Estimated by a model fitted to DFT

When Sc on the Mg sublattice paired with one Nb atom in place of a host Mg atom at nearest-neighbour distance in rock-salt MgO is calculated with estimated HSE06, the pair binding energy (Nb_Mg(0) + Sc_Mg(+1) → Nb_Mg–Sc_Mg(+1)) is 0.22 eV.
When the Bi_Si substitutional defect with Si on the C sublattice as its nearest neighbour in 4H-SiC (P63mc) is calculated with surrogate HSE06, the binding energy of the complex formed via Bi_Si(-1) + Si_C(0) → Bi_Si–Si_C(-1) is 0.28 eV.
When diffusing Pd interstitials with charge 0 in CdTe (F-43m) (zinc-blende) is calculated with surrogate HSE06, the hopping barrier for long-range diffusion is 0.44 eV.
When the first-neighbour pair formed by the Ba_Zr substitutional defect and a single Ca atom replacing Zr in monoclinic ZrO2 is calculated with ML-estimated HSE06 (remark: shallow levels aren't counted), the thermodynamic +1/0 level above the valence band is 0.68 eV.
We ran surrogate HSE06 on mobile interstitial O in charge state -2 in BAs (F-43m) (zinc-blende) and found that its kinetic barrier to long-range diffusion is 1.94 eV.
We ran ML-HSE06 on the interstitial As atom, q = 0 in polar orthorhombic HfO2 and found that its migration energy is 1.16 eV.
We ran ML-estimated HSE06 on interstitial beryllium paired with a chlorine interstitial in θ-Al2O3 (remark: shallow levels aren't counted) and found that its +1/-1 level below the conduction band minimum is 0.98 eV.
When Cl on Se's site next to Ga on W's site in bulk 2H-WSe2 is calculated with ML-estimated HSE06, the defect-pair binding energy for Cl_Se(+1) + Ga_W(-1) → Cl_Se–Ga_W(0) is 1.04 eV.
We ran ML-HSE06 on the Ca_Si-Ge_Si pair in silicon and found that its complex binding energy, Ca_Si(+1) + Ge_Si(0) → Ca_Si–Ge_Si(+1) is 0.28 eV.
When a nearest-neighbor pair of a Fe_i interstitial and Al in place of one Si atom in α-quartz SiO2 (P3221) is calculated with ML-predicted HSE06 (remark: shallow levels aren't counted), the +1/0 ionization level above the VBM is 2.97 eV.
When a complex of a S_O substitution and a N_i interstitial in beta-Ga2O3 (C2/m) is calculated with ML-predicted HSE06, the energy released by the reaction S_O(0) + N_i(-1) → S_O–N_i(-1) is 0.03 eV.
We ran estimated HSE06 on Mo on Y's site next to a vacancy of O in bixbyite Y2O3 and found that its charge-neutral pair binding energy is 0.84 eV.
We ran estimated HSE06 on the Cl interstitial next to the Sb_Ga substitutional defect in wurtzite GaN (P63mc) and found that its binding energy (Fermi level at the conduction band's bottom) is 1.05 eV.
We ran estimated HSE06 on Na on Si's site next to a vacancy of N in β-Si3N4 (P63/m) (remark: shallow levels aren't counted) and found that its transition level above valence band (-2/-4) is 5.1 eV.
We ran estimated HSE06 on P occupying one B site in the first coordination shell of the Cr interstitial in hexagonal BN (remark: shallow levels aren't counted) and found that its -1/-2 charge-state transition energy above the VBM is 5.4 eV.
We ran ML-predicted HSE06 on Se on the O site paired with a O vacancy with charge +2 in bixbyite In2O3 and found that its kinetic barrier to long-range diffusion is 2.27 eV.
When B on W's site next to Ta on W's site in 2H-WS2 is calculated with estimated HSE06, the binding energy of the -2 complex is -0.37 eV.
We ran ML-hybrid DFT (HSE06) on the complex formed by the vanadium interstitial and substitutional Ag on the Ce site in ceria (CeO2) (remark: shallow levels aren't counted) and found that its (2+/+) CTL above the VBM is 1.02 eV.
When the first-neighbour pair formed by a single C atom replacing S and one Zn atom in place of a host Mo atom in bulk 2H-MoS2 is calculated with estimated HSE06, the binding energy of the complex formed via C_S(0) + Zn_Mo(-1) → C_S–Zn_Mo(-1) is 0.77 eV.
We ran ML-predicted HSE06 on the La-on-Be substitution with one Cr atom in an interstitial position as its nearest neighbour in wurtzite BeO and found that its binding energy of the neutral pair is 2.16 eV.
When the Fe_Al substitutional defect next to Se substituting for N in wurtzite AlN is calculated with surrogate HSE06, the binding energy when E_F lies at the valence band's top is 0.08 eV.
We ran ML-predicted HSE06 on Hf at a site normally held by Ti with the C interstitial as its nearest neighbour in rutile TiO2 and found that its binding energy, neutral complex from neutral partners is 0.09 eV.
We ran estimated HSE06 on an extra, interstitial nickel atom beside an antimony atom occupying a germanium site in rutile GeO2 and found that its energy lowering upon pairing, Sb_Ge(+1) + Ni_i(+2) → Sb_Ge–Ni_i(+3) is -0.93 eV.
We ran ML-estimated r2SCAN on Fe(i) in the +3 charge state in rutile SnO2 and found that its energy barrier for diffusion (excluding formation) is 0.76 eV.